Machine-learning estimates, not calculations

- polar orthorhombic HfO2, nearest-neighbour configuration of one Mg atom in place of a host Hf atom and the Fe-on-Hf substitution: ML-estimated HSE06 stabilization energy of the pair in Fe_Hf(-2) + Mg_Hf(-2) → Fe_Hf–Mg_Hf(-4) -0.52 eV
- silicon, Fe interstitial next to a Na atom at an interstitial site: ML-HSE06 binding energy (positive if they attract) (Fermi level at the conduction band's bottom) 0.15 eV